Machine-learning estimates, not calculations

We ran surrogate r2SCAN+rVV10 on HoRh(100) on MgWO4(010) (remark: this method failed a lab check: work of separation) and found that its work of separation is 1.94 J/m².